A fitted model's guesses for possibly hypothetical materials (not simulated directly)

With ML-r2SCAN+rVV10 with HSE06 band edges, we obtain for a N substitutional on Te in InLaTeS₄ [P2₁] (remark: further charges may be stable) an E_CBM - E(0/-) of 1.2 eV.

Calculations on Co₂BaGeO₆ [I4/mmm] with ML-r2SCAN+U yield a vibrational free energy F_vib at T = 298 K of 45 meV per atom.